Estimates, from a fitted model

Columns: ML-estimated Debye characteristic temperature [kelvin]; ML-estimated enthalpy of formation [eV atom⁻¹]; ML-estimated volume per atom [Å³]; ML-estimated bulk modulus K [GPa]; ML-estimated highest phonon frequency [cm-1]
Yb0.94Fe3.92Ru0.08Sb12.07 | 286 -0.19 22.2 90 260
Y4InTe7 | 193 -1.4 32.0 41.9 200
LaIn2S4 | 259 -1.3 23.1 65 330
CoI3 | 122 -0.26 33.9 14.0 220
La3Mn2P6Si12Ir5 | 362 -0.76 16.56 143 500
MoRu | 426 -0.01 14.47 282 190
Cs2K4Zn3Te4S2 | 156 -1.1 34.9 18.4 290
TmPrAs2 | 292 -1.6 25.1 81 200